Estimates, from a fitted model

Columns: ML-estimated formation enthalpy per atom [eV/atom]; ML-estimated Debye temperature [kelvin]; ML-estimated melting point [kelvins]; ML-estimated bulk modulus K [GPa]
Na2PbCl4 is -1.7, 194, 707, 20.4
CsKSnBr6 is -1.4, 118, 771, 11.1
Ca2C is -0.19, 379, 1564, 51
Ge3P2 is -0.10, 344, 888, 48.4
LaFe1.1Ni3.9 is -0.23, 317, 1430, 124
TcCO3 is -1.4, 464, 1192, 118
Be25Mg21 is 0.04, 688, 1275, 63
Ta3Se2 is -0.62, 243, 2089, 74
Pr4Y2SiMo4O23 is -3.0, 390, 1748, 121
Y2Ge3N4O3 is -1.6, 508, 1806, 140
PtSr6O8 is -2.7, 388, 2064, 106
Bi6SnO11 is -1.3, 254, 1255, 70
FeHoS3 is -1.4, 302, 1490, 80
RbIF2 (space group Pnma) is -2.0, 155, 571, 16.9
HoNaCl4 is -2.4, 193, 878, 22.7
InK3Se3 is -1.2, 168, 1018, 18.3
RbY3V4Pd2O19 is -2.5, 370, 1503, 78
YbO3Rh is -2.3, 395, 1984, 198
Nd10B6P7 is -1.2, 365, 1885, 97
BH4C5N9 is 0.04, 356, 570, 21.7
Eu3I14Rb3Sr is -1.6, 102, 813, 12.5
CsP3O8 is -2.5, 303, 921, 27.0
As10S3 is -0.08, 194, 650, 18.8
Cs2Ir3 is 0.14, 115, 1091, 35.3